ML-HSE gives Sr3Y2O6(001) surface (I4/mmm) (from the bulk band edges) a valence band maximum below the vacuum level of 5.3 eV.
ML-r2SCAN+rVV10 gives La-Hf-Zr-O-N glass (cation ratio La:Hf:Zr = 57:35:8, N/(N+O) = 0.1) (remark: a learned potential made the glass) an E_form of -3.5 eV per atom.
ML-HSE06+SOC gives AlAs/In0.4375Al0.5625As on InP(001) (remark: this method failed a lab check) an E_v(AlAs) - E_v(In0.4375Al0.5625As) of -0.1 eV.
ML-r2SCAN+rVV10 predicts that monolayer HfS2 on Cu(100) has an unrelaxed W_sep of 1.1 J m-2.
ML-r²SCAN predicts that largely disordered CuCo deposited on HfO2, interfacial oxygen 4.5 nm⁻² (remark: a learned potential made the glass; this method failed a lab check) has a WF_eff of 5.2 eV.
ML-r²SCAN gives Y2GeBiPO5 (Pm) a formation energy per atom of -2.5 eV per atom.
ML-r²SCAN predicts that B31PN32 (Imm2) has an ε_elec from r2SCAN of 4.2.
ML-r²SCAN gives the (011) surface of NaZr3Bi3 (Immm) a surface energy σ of 0.6 J m-2.
ML-r²SCAN gives the (010) surface of gallium arsenate (GaAsO4) (P2/c) a valence band maximum below the vacuum level of 8.6 eV.
ML-r²SCAN predicts that Al0.49Y0.45Sr0.06Ox glass (remark: a learned potential made the glass) has an E_form of -3.4 eV per atom.
ML-r²SCAN predicts that YMo7 (Im-3m) has a G-modulus of 86 GPa.
ML-r2SCAN+rVV10 gives Zn0.51Ga0.26Y0.23Ox glass (remark: a learned potential made the glass) a dens. of 5.3 g/cm³.
ML-r2SCAN+rVV10 gives indium zinc oxide glass (In0.67Zn0.33O1.335) (remark: a learned potential made the glass) a Young modulus of 105 GPa.
ML-r²SCAN predicts that GeSb4Pd15Au26 (P4/mmm) has a bare plasma frequency ω_pl of 4.3 eV.
ML-r²SCAN gives LaNb deposited on HfSiO4 (remark: a learned potential made the glass) a rigid work of separation of 2.3 J m-2.
ML-r2SCAN+rVV10 with HSE06 band edges gives CuZn(110) in contact with AlF3(10−10) a φ_Bn of 2.4 eV.
ML-r²SCAN gives La3Ga2SiPt (Cmce) a formation energy per atom of -0.9 eV per atom.
ML-r²SCAN gives amorphous Ge45Te38Se17 (remark: a learned potential made the glass) a static relative permittivity ε_r of 26.
an ML model of a dielectric-dependent hybrid+SOC predicts that the Na0.5Ag0.5NbO3/KNbO3 heterojunction (substrate: Sr0.5Pb0.5Hf0.75Ti0.25O3(001)) (remark: this method failed a lab check) has an E_c(KNbO3) - E_c(Na0.5Ag0.5NbO3) of -0.1 eV.
ML-r2SCAN+rVV10 gives BaSm2Te4 (Pnma) an electron band mass of 0.4 m0.
ML-r2SCAN with HSE06 band edges predicts that N on the O site (NO) in AgClO4·H2O (Pbca) (in the growth limit that most favours this defect) (remark: further charges may be stable) has a defect formation energy with E_F halfway between the VBM and CBM of 3.4 eV.
ML-r²SCAN gives BeSr(TiO3)2 (R-3) (remark: without LO-TO splitting) a highest Γ-point phonon frequency of 825 cm^-1.
ML-GGA-PBEsol gives Ba3ZnIn3(10-1) surface (C2/m) an electron work function of 2.5 eV.
ML-r2SCAN+rVV10 on a learned potential's paths gives Te migration by the vacancy mechanism in RbTe2 (Ccce) (path: the easiest) a migration barrier of 0.4 eV.